Surrogate-model predictions

Crystal & Functional & Remark & Work of separation [J/m²] \\
\hline
orthorhombic NaMgF$_{3}$(010) with a cubic TiRe(110) overlayer & surrogate r2SCAN+rVV10 & this method failed a lab check: work of separation & 0.87 \\